compound  symmetry  functional  hole density of states mass [m_e]
CoAlCrO4  Imma  ML-r2SCAN+U  4
C24H32Br2NiO10  P-1  ML-r2SCAN+rVV10  8
Cs2PbPuCl8  P2/m  ML-r2SCAN+rVV10  2.9
Na4PtH6  R-3c  ML-r²SCAN  4
CsSr2Br5  Immm  ML-r2SCAN+rVV10  5
C6H4Br2O7U  C2  ML-r2SCAN+rVV10  9
Na2CuN  P-3m1  ML-r²SCAN  5
Fr2RbRh3F12  R-3m  ML-r²SCAN  13
Ba2BeHfSe5  Cmc21  ML-r2SCAN+rVV10  1.2
BaLaIO6  P312  ML-r²SCAN  9
CaCr2Te4  Fd-3m  ML-r2SCAN+rVV10  2.9
MgSc2HfTe6  P-31c  ML-r2SCAN+rVV10  0.6
Rb2Sc2TiS6  C2/m  ML-r2SCAN+rVV10  1.5
NaBaUN3  P21/m  ML-r²SCAN  3.3
I22H14O  P-1  ML-r2SCAN+rVV10  3.1
C12H6F2N2O4Mg  Fdd2  ML-r2SCAN+rVV10  13
Li6Ti2Te7  C2/c  ML-r²SCAN  1.2
C9H12As4O4S  P-1  ML-r2SCAN+rVV10  6
Sr5Mg4Be3N8  P-1  ML-r²SCAN  5
K3AcY2Te6  C2/m  ML-r2SCAN+rVV10  1.1
Zn2As3P  P21/c  ML-r2SCAN+rVV10  0.7
As2S3  P21/c  ML-r2SCAN+rVV10  2.4
Na2WO2Se2  C2/m  ML-r²SCAN  2.2
CaNiPuO(PO4)2  Pnma  ML-r2SCAN+U  6
Ga4GeS4  P42/nmc  ML-r2SCAN+rVV10  3.3
LiPaI6  C2/m  ML-r2SCAN+rVV10  3.1
Cs4Pu2U2Co2O15  Fm-3m  ML-r²SCAN  7
Ba24Sr7PbO32  R3m  ML-r²SCAN  3.0
Ba2LaSn2NbO8  I4/mcm  ML-r²SCAN  0.7
CaY2P2O7  R32  ML-r²SCAN  5
BiAlSe3  P21/m  ML-r2SCAN+rVV10  1.8
RbBiCr2O8  P-3m1  ML-r²SCAN  8